Estimated by a model fitted to DFT

estimated HSE06 run on monoclinic HfO2 (P21/c), Sc-on-Hf substitution as a nearest neighbour of a single B atom replacing Hf finished: binding energy (positive if they attract) (B_Hf(+1) + Sc_Hf(-1) → B_Hf–Sc_Hf(0)) = 1.04 eV